Estimated by a model fitted to DFT

{"formula": "germanium", "case": "nearest-neighbor pair of an extra, interstitial C atom and an As atom occupying a Ge site", "xc": "ML-HSE06", "neutral binding energy [eV]": 0.71}